ML estimates for real and hypothetical materials (not calculations).

ML-r²SCAN+rVV10 run on CoGd₂Ba₂HO₇ (space group Cm, #8) finished: valence-band separation Ev1 − Ev2 within the VBM spin channel = 0.15 eV
ML-DFT (r2SCAN) run on Eu2GeS4 (space group P21) finished: valence-band separation Ev1 − Ev2 within the VBM spin channel = 0.00 eV